Values estimated by a neural network for materials that may not exist (not calculations).

crystal  symmetry  method  predicted E_gap [eV]
Hf2Hg3Ge3Ru4Se15  Pc  ML-DFT-HSE06  0.9
BiAsPbO5  P-1  ML-DD-r²SCANH with spin-orbit coupling  4.8